Surrogate-model predictions

| Compound | Symmetry | System | Functional | Result |
|---|---|---|---|---|
| α-alumina | R-3c | Li_Al–C_i center | ML-estimated HSE06 | binding energy (positive if they attract) (Li_Al(-2) + C_i(+2) → Li_Al–C_i(0)) 2.94 eV |
| monoclinic zirconia | - | Ga_Zr–Te_O center | estimated HSE06 | binding energy (positive if they attract) (Ga_Zr(+1) + Te_O(+6) → Ga_Zr–Te_O(+7)) 2.48 eV |
| rutile germanium dioxide | P42/mnm | Lu_Ge–Se_O center | ML-HSE06 | binding energy (positive if they attract) (between neutral defects) 1.06 eV |
| diamond cubic silicon | - | Al_Si–Zn_Si center | ML-HSE06 | binding energy (positive if they attract) (Al_Si(-1) + Zn_Si(+1) → Al_Si–Zn_Si(0)) 1.16 eV |
| h-boron nitride | - | Al_B–O_N center | ML-estimated HSE06 | binding energy (positive if they attract) (between neutral defects) 2.38 eV |
| wurtzite gallium nitride | P63mc | Mo_Ga–Sn_Ga center | surrogate HSE06 | binding energy (positive if they attract) (Fermi level at mid-gap) -0.35 eV |
| polar orthorhombic hafnium oxide | Pca21 | Nb_Hf–O_i center | ML-predicted HSE06 | binding energy (positive if they attract) (Nb_Hf(-2) + O_i(-2) → Nb_Hf–O_i(-4)) 0.01 eV |
| 4H-SiC | P63mc | Ge on Si's site next to In on C's site | ML-estimated HSE06 | binding energy (positive if they attract) (Ge_Si(0) + In_C(-1) → Ge_Si–In_C(-1)) -0.1 eV |
| monoclinic ordered Hf0.5Zr0.5O2 | Pc | Mg_Hf–Se_O center, ordered alloy phase | estimated HSE06 | binding energy (positive if they attract) (Fermi level at mid-gap) 0.58 eV |
| 2H-aluminum nitride | - | Fe_Al–V_N center | ML-estimated HSE06 | binding energy (positive if they attract) (Fermi level at mid-gap) 1.17 eV |
| α-quartz silica | P3221 | Ag_Si–B_Si center | estimated HSE06 | binding energy (positive if they attract) (Ag_Si(-1) + B_Si(0) → Ag_Si–B_Si(-1)) 1.78 eV |
| zinc-blende SiGe | F-43m | Sn on Ge's site next to interstitial Co, an ordered alloy | surrogate HSE06 | binding energy (positive if they attract) (Sn_Ge(0) + Co_i(+1) → Sn_Ge–Co_i(+1)) 0.06 eV |
| bixbyite indium oxide | - | Sc_In–Sn_In center | ML-estimated HSE06 | binding energy (positive if they attract) (between neutral defects) 0.03 eV |
| β-Ga2O3 | C2/m | Te on O's site next to Ti on Ga's site | ML-predicted HSE06 | binding energy (positive if they attract) (Fermi level at the host's own trapped hole's level) -0.94 eV |